Surrogate-model predictions

Q: What does surrogate HSE06 hybrid DFT give for a pair made of a S atom occupying an O lattice site and an interstitial Be atom in α-alumina?
A: The E_b for S_O^{×} + Be_i^{×} -> (S_O–Be_i)^{×} (positive = bound) is 0.3 eV.